ML-DFT (r2SCAN) predicts that hexagonal Hf4AlTi2S (space group P-6m2) has an interband ε2 (1.25 eV) of 32.
ML-DFT (r2SCAN) gives tetragonal LaCuHfN (space group P4/nmm) an interband ε2 (1.25 eV) of 20.
ML-DFT (r2SCAN) predicts that Sc6Zn28In5Ag3 (space group P4/mmm) has an interband ε2 (1.25 eV) of 43.
ML-DFT (r2SCAN) gives Ta2IrIn3 (space group P-4m2) an interband ε2 (1.25 eV) of 29.
ML-DFT (r2SCAN) gives hexagonal AuZr2Ti3 (space group P-62m) an interband ε2 (1.25 eV) of 43.
ML-DFT (r2SCAN) gives CsIr2Al9 (space group I41/amd) an interband ε2 (1.25 eV) of 26.
ML-DFT (r2SCAN) predicts that tetragonal VMo2Ge (space group P4_2/mmc) has an interband ε2 (1.25 eV) of 41.
ML-DFT (r2SCAN) predicts that orthorhombic LaNi5Sb2 (space group Immm) has an interband ε2 (1.25 eV) of 25.
ML-r2SCAN+rVV10 gives rhombohedral YIn2Te4 (space group R-3m) an interband ε2 (1.25 eV) of 2.2.
ML-DFT (r2SCAN) gives hexagonal In6PdAs2 (space group P-62m) an interband ε2 (1.25 eV) of 52.
ML-DFT (r2SCAN) predicts that Fe5CoCu10 (space group P4/m) has an interband ε2 (1.25 eV) of 22.
ML-r2SCAN+rVV10 gives tetragonal BaCu2GaSe4 (space group I-42m) an interband ε2 (1.25 eV) of 1.4.
ML-DFT (r2SCAN) gives orthorhombic Y6Mg5Cu (space group Cmmm) an interband ε2 (1.25 eV) of 20.
ML-DFT (r2SCAN) predicts that rhombohedral Sr3Cu2Mo7 (space group R-3m) has an interband ε2 (1.25 eV) of 39.
ML-r2SCAN+rVV10 gives rhombohedral Ag3Ti3S8 (space group R-3m) an interband ε2 (1.25 eV) of 10.
ML-r2SCAN+rVV10 gives monoclinic Ag3As2 (space group P2/m) an interband ε2 (1.25 eV) of 20.
ML-DFT (r2SCAN) gives cubic YEuCoH6 (space group F-43m) an interband ε2 (1.25 eV) of 5.0.
ML-DFT (r2SCAN) gives monoclinic Ba8Sr2In4Ag6Au3 (space group Cm) an interband ε2 (1.25 eV) of 24.
ML-DFT (r2SCAN) gives tetragonal Pu2ZrSe4O2 (space group P4/nmm) an interband ε2 (1.25 eV) of 9.
ML-DFT (r2SCAN) predicts that tetragonal Ba2Pt4SiSn3 (space group P-4m2) has an interband ε2 (1.25 eV) of 26.
ML-DFT (r2SCAN) predicts that tetragonal La2Pd4ZnBi3 (space group P-4m2) has an interband ε2 (1.25 eV) of 19.
ML-DFT (r2SCAN) gives tetragonal Y4SnPt6S (space group P4/mmm) an interband ε2 (1.25 eV) of 25.
ML-DFT (r2SCAN) gives hexagonal YNbRh6 (space group P6_3/mmc) an interband ε2 (1.25 eV) of 41.
ML-DFT (r2SCAN) gives tetragonal Pd2ZrGa (space group I4/mmm) an interband ε2 (1.25 eV) of 24.
ML-DFT (r2SCAN) gives hexagonal Mg4FePd9 (space group P6_3/m) an interband ε2 (1.25 eV) of 35.
ML-DFT (r2SCAN) predicts that orthorhombic CCu2Mg10 (space group Fmmm) has an interband ε2 (1.25 eV) of 39.
ML-DFT (r2SCAN) predicts that orthorhombic Pd3Sn2Sb (space group Cmcm) has an interband ε2 (1.25 eV) of 27.
ML-DFT (r2SCAN) gives tetragonal TaW2C (space group P4/nmm) an interband ε2 (1.25 eV) of 28.
ML-DFT (r2SCAN) gives rhombohedral OYMg2 (space group R-3c) an interband ε2 (1.25 eV) of 21.
ML-DFT (r2SCAN) gives trigonal Sr2Ca3LaMg2GaMo3 (space group P3m1) an interband ε2 (1.25 eV) of 24.
ML-DFT (r2SCAN) gives tetragonal CaTiIr2Ga (space group I-4m2) an interband ε2 (1.25 eV) of 19.
ML-DFT (r2SCAN) predicts that SrIr2MgGa4 (space group R-3m) has an interband ε2 (1.25 eV) of 23.